Surrogate-model predictions

With surrogate r2SCAN+rVV10, we obtain for PtF4(100) (Fdd2) on ZnSnF6(01-12) (R-3) a work of interfacial separation of 1 J/m^2.
Calculations on Fm-3m InTe(111) on P6222 NbGe2(0001) with surrogate r2SCAN+rVV10 yield a work of interfacial separation of 1.5 J/m^2.
With surrogate r2SCAN+rVV10, we obtain for Fm-3m Cu(111) on P6322 BaAl2O4(0001) (remark: this method failed a lab check: work of separation) a work of interfacial separation of 1.2 J/m^2.
Calculations on Ir4Si5(001) (P21/m) on SrBr2(100) (P4/n) with surrogate r2SCAN+rVV10 (remark: this method failed a lab check: work of separation) yield a work of interfacial separation of 0.7 J/m^2.
With surrogate r2SCAN+rVV10, we obtain for Pnma SrZnO2(001) on R-3m Ba2NF(0001) a work of interfacial separation of 1.3 J/m^2.
With surrogate r2SCAN+rVV10, we obtain for P21/c Pd7Se2(001) on Pm-3n Nb3Sn(100) a work of interfacial separation of 4.4 J/m^2.
Calculations on Fm-3m Al(110) on Fd-3m ZrW2(111) with surrogate r2SCAN+rVV10 yield a work of interfacial separation of 4.7 J/m^2.
Calculations on Fm-3m Fe3Al(100) on P6/mmm NbB2(10-11) with surrogate r2SCAN+rVV10 yield a work of interfacial separation of 4.2 J/m^2.
With surrogate r2SCAN+rVV10, we obtain for ScB2(10-11) (P6/mmm) on NiSi(001) (Pnma) a work of interfacial separation of 2.9 J/m^2.
Calculations on BaAl2O4(0001) (P6322) on RuTe2(111) (Pa-3) with surrogate r2SCAN+rVV10 yield a work of interfacial separation of 0.7 J/m^2.
Calculations on NbAs2(20-1) (C2/m) on MgS(100) (Fm-3m) with surrogate r2SCAN+rVV10 (remark: this method failed a lab check: work of separation) yield a work of interfacial separation of 0.4 J/m^2.
With surrogate r2SCAN+rVV10, we obtain for Hf3Ge2(100) (P4/mbm) on Ba3SnO(110) (Pm-3m) a work of interfacial separation of 1.3 J/m^2.
Calculations on C2/m Nb2Se(001) on Pm-3m FeCo(110) with surrogate r2SCAN+rVV10 yield a work of interfacial separation of 2.4 J/m^2.
With surrogate r2SCAN+rVV10, we obtain for Pm-3m Ni3Si(100) on P2/c InNbO4(11-1) (remark: this method failed a lab check: work of separation) a work of interfacial separation of 2 J/m^2.
With surrogate r2SCAN+rVV10, we obtain for P63/mmc Co(10-10) on Pm-3n V3Ge(100) a work of interfacial separation of 4.1 J/m^2.
With surrogate r2SCAN+rVV10, we obtain for IrSi(101) (Pnma) on ScCl3(0001) (R-3) (remark: this method failed a lab check: work of separation) a work of interfacial separation of 0.3 J/m^2.
Calculations on Nb2GaC(10-10) (P63/mmc) on Ni3C(10-14) (R-3c) with surrogate r2SCAN+rVV10 yield a work of interfacial separation of 2.6 J/m^2.
Calculations on K2S3(010) (Cmc21) on ZnSiN2(010) (Pna21) with surrogate r2SCAN+rVV10 yield a work of interfacial separation of 0.8 J/m^2.
With surrogate r2SCAN+rVV10, we obtain for Pb(110) (Fm-3m) on PtGe(001) (Pnma) a work of interfacial separation of 1.5 J/m^2.
With surrogate r2SCAN+rVV10, we obtain for TiSe(10-10) (P63/mmc) on Mg2Ge(110) (Fm-3m) (remark: this method failed a lab check: work of separation) a work of interfacial separation of 0.8 J/m^2.
Calculations on P4/mmm CuAu(001) on P6/mmm VB2(10-12) with surrogate r2SCAN+rVV10 yield a work of interfacial separation of 4.1 J/m^2.
Calculations on B13C2(01-12) (R-3m) on TaS2(0001) (P63/mmc) with surrogate r2SCAN+rVV10 yield a work of interfacial separation of 1.9 J/m^2.
Calculations on ZnAl2Se4(100) (I-4) on LaAlO3(01-12) (R-3c) with surrogate r2SCAN+rVV10 yield a work of interfacial separation of 0.4 J/m^2.
With surrogate r2SCAN+rVV10, we obtain for TbMg(110) (Pm-3m) on TiN(100) (Fm-3m) a work of interfacial separation of 1.9 J/m^2.
Calculations on Pm-3m TmIn3(110) on C2/m Hf2Te(100) with surrogate r2SCAN+rVV10 yield a work of interfacial separation of 1.5 J/m^2.
With surrogate r2SCAN+rVV10, we obtain for YGe(111) (Cmcm) on MgSiAs2(100) (I-42d) (remark: this method failed a lab check: work of separation) a work of interfacial separation of 1.6 J/m^2.
With surrogate r2SCAN+rVV10, we obtain for Pnma PtGe(001) on P6/mmm VB2(10-12) a work of interfacial separation of 3.3 J/m^2.
Calculations on I-42d CuGaSe2(101) on Ibam Ba2ZnSb2(110) with surrogate r2SCAN+rVV10 yield a work of interfacial separation of 0.7 J/m^2.
With surrogate r2SCAN+rVV10, we obtain for Y2C(0001) (R-3m) on Y4C5(010) (Pbam) a work of interfacial separation of 2.7 J/m^2.
Calculations on Y2BiO2(001) (I4/mmm) on Sr2Ru3O10(10-1) (C2/m) with surrogate r2SCAN+rVV10 yield a work of interfacial separation of 3.8 J/m^2.
Calculations on Ir(100) (Fm-3m) on SiTe2(0001) (P-3m1) with surrogate r2SCAN+rVV10 yield a work of interfacial separation of 2.8 J/m^2.
With surrogate r2SCAN+rVV10, we obtain for NiSb(10-10) (P63/mmc) on ZrRh3(100) (Pm-3m) a work of interfacial separation of 3 J/m^2.